Surrogate-model predictions

crystal & symmetry & case & theory & remark & transition level ε(+2/+1) measured from the VBM [eV] \\
\hline
theta-Al$_2$O$_3$ & C2/m, #12 & N$_{O}$–C$_{O}$ pair & estimated HSE06 & shallow levels aren't counted & 2.4 \\
cubic diamond (C) & - & Cr$_{i}$–Sn$_{C}$ pair & ML-predicted HSE06 & shallow levels aren't counted & 1.73 \\